Output of a DFT surrogate for materials that may not exist:

ML-r2SCAN+rVV10 gives BiAgS2 (Pnma) a vibrational free energy (1000 K) of -477 meV/atom.
ML-DFT (r2SCAN) gives RaTm2O4 (Cmcm) a vibrational free energy (1000 K) of -304 meV/atom.